Estimates for ideal, clean interfaces

{"formula": "P63/mmc Sm(0001) on Pm-3m TbHg(110)", "xc": "ML-estimated r2SCAN+rVV10", "work of separation [J/m2]": 2.15}
{"formula": "P4/mmm MnAl(001) on Pm-3m Ti3InN(100)", "xc": "ML-estimated r2SCAN+rVV10", "work of separation [J/m2]": 3.57}
{"formula": "Pt(111)/ruthenium diboride-structured OsB2(110) interface", "xc": "ML-estimated r2SCAN+rVV10", "remark": "this method has passed no lab check, and failed one on pairs that react", "work of separation [J/m2]": 4.14}
{"formula": "P4_132 Nb3Al2C(100)/Fm-3m Rb2PtCl6(100) stack", "xc": "ML-estimated r2SCAN+rVV10", "remark": "this method failed a lab check: work of separation", "work of separation [J/m2]": 0.76}
{"formula": "Cmcm YGe3(010)/I4_1/amd Sn(110) stack", "xc": "ML-estimated r2SCAN+rVV10", "work of separation [J/m2]": 1.74}
{"formula": "R-3m RbHoO2(0001)/P6_3mc CdS(10-10) stack", "xc": "ML-estimated r2SCAN+rVV10", "work of separation [J/m2]": 0.33}
{"formula": "Im-3m Mo(110)/P-31c Ti6O(10-10) stack", "xc": "ML-estimated r2SCAN+rVV10", "work of separation [J/m2]": 4.38}
{"formula": "I4/mcm Ir3Si(101)/Cmcm ZrGe2(010) stack", "xc": "ML-estimated r2SCAN+rVV10", "work of separation [J/m2]": 3.88}
{"formula": "I4_1/a CaMoO4(101)/P-3m1 SrZn2As2(10-11) stack", "xc": "ML-estimated r2SCAN+rVV10", "work of separation [J/m2]": 0.67}
{"formula": "P6/mmm LaCu2(10-11)/Pm-3m LaB6(111) stack", "xc": "ML-estimated r2SCAN+rVV10", "work of separation [J/m2]": 1.97}
{"formula": "Pm-3m TaIr3(100) on Pnma Cr3C2(100)", "xc": "ML-estimated r2SCAN+rVV10", "work of separation [J/m2]": 5.94}
{"formula": "P2_1/c LaTaO4(100)/P-4m2 Ga2AsP(112) [zincblende (110)] stack", "xc": "ML-estimated r2SCAN+rVV10", "work of separation [J/m2]": 0.89}